Estimated by a model fitted to DFT

formula, functional, remark, result
Cmcm TiSi2(001) on Pm-3m ZrRh3(100), surrogate r2SCAN+rVV10, -, work per unit area to separate the interface into two free surfaces 4.87 J m-2
Pm-3m PdCu3(100) on Fm-3m LiCl(100), surrogate r2SCAN+rVV10, this method failed a lab check: work of separation, work per unit area to separate the interface into two free surfaces 0.51 J m-2
Im3̄m Fe(110) on top of Pm3̄m FeRh(110), surrogate r2SCAN+rVV10, -, work per unit area to separate the interface into two free surfaces 4.75 J m-2
P6̄m2 WC(101̄0) on top of P6₃/mmc Zr(101̄1), surrogate r2SCAN+rVV10, -, work per unit area to separate the interface into two free surfaces 5.25 J m-2
Fd-3m TiW(100) [bcc (100)] on P42/ncm AuI(001), surrogate r2SCAN+rVV10, this method failed a lab check: work of separation, work per unit area to separate the interface into two free surfaces 1.41 J m-2
Pm3̄m LuMg(111) on top of Pnnm CrB₄(001), surrogate r2SCAN+rVV10, -, work per unit area to separate the interface into two free surfaces 3.79 J m-2
Fm-3m LaH2(111) on F-43m BeS(111)A, surrogate r2SCAN+rVV10, this method failed a lab check: work of separation, work per unit area to separate the interface into two free surfaces 1.33 J m-2
Pnma Ir₂Si(001) on top of P6/mmm ZrB₂(101̄1), surrogate r2SCAN+rVV10, -, work per unit area to separate the interface into two free surfaces 4.01 J m-2
I4/mcm Cr₅B₃(101) on top of P3̄m1 Ta₂C(011̄1), surrogate r2SCAN+rVV10, -, work per unit area to separate the interface into two free surfaces 5.16 J m-2
Fm3̄m Ir(100) on top of Pm3̄m LuMg(100), surrogate r2SCAN+rVV10, -, work per unit area to separate the interface into two free surfaces 5.37 J m-2
R3̄m NaScO₂(0001) on top of R3̄m SrCN₂(112̄0), surrogate r2SCAN+rVV10, -, work per unit area to separate the interface into two free surfaces 0.85 J m-2
Fm3̄m CaO(100) on top of C2/c BiO₂(111̄), surrogate r2SCAN+rVV10, -, work per unit area to separate the interface into two free surfaces 0.89 J m-2
R-3m Ti8C5(01-12) on Pm-3m ScPd3(100), surrogate r2SCAN+rVV10, -, work per unit area to separate the interface into two free surfaces 3.26 J m-2
Pm3̄m RuAl(100) on top of Pmc2₁ ScAlN₂(100) [wurtzite (11-20)], surrogate r2SCAN+rVV10, this method failed a lab check: work of separation, work per unit area to separate the interface into two free surfaces 3.12 J m-2
Pt(001)/scheelite-structured LiYF₄(101) interface, surrogate r2SCAN+rVV10, this method failed a lab check: a work of adhesion's change between two substrates, reversible work per unit area to separate the interface into two free surfaces 0.54 J m-2
Fd3̄m ScNi₂(100) on top of I4̄2d ZnSiAs₂(100), surrogate r2SCAN+rVV10, this method failed a lab check: work of separation, work per unit area to separate the interface into two free surfaces 2.57 J m-2
R-3m PtCoO2(0001) on Pnma HfSi(210), surrogate r2SCAN+rVV10, -, work per unit area to separate the interface into two free surfaces 5.94 J m-2
Pm-3n Nb3Ge(111) on P21/m TaSe3(10-1), surrogate r2SCAN+rVV10, -, work per unit area to separate the interface into two free surfaces 2.39 J m-2
Pbcn MgTe₂O₅(110) on top of Fddd Sc₂Te₃(001), surrogate r2SCAN+rVV10, -, work per unit area to separate the interface into two free surfaces 0.72 J m-2
Pnma NdBO₃(101) on top of P1̄ CaGe₂O₅(100), surrogate r2SCAN+rVV10, -, work per unit area to separate the interface into two free surfaces 1.12 J m-2
C2/m TaSb₂(101̄) on top of P6₃/mmc LiO(101̄0), surrogate r2SCAN+rVV10, this method failed a lab check: work of separation, work per unit area to separate the interface into two free surfaces 0.53 J m-2
Fm3̄m KBr(100) on top of P4₂/mnm MgSb₂O₆(100), surrogate r2SCAN+rVV10, -, work per unit area to separate the interface into two free surfaces 0.44 J m-2
P6̄2m Pd₂Si(0001) on top of Fm3̄m Cs₂GeF₆(111), surrogate r2SCAN+rVV10, this method failed a lab check: work of separation, work per unit area to separate the interface into two free surfaces 0.36 J m-2
Cmcm BaPdS₂(010) on top of Cmce Ba₂PdF₆(111), surrogate r2SCAN+rVV10, -, work per unit area to separate the interface into two free surfaces 0.96 J m-2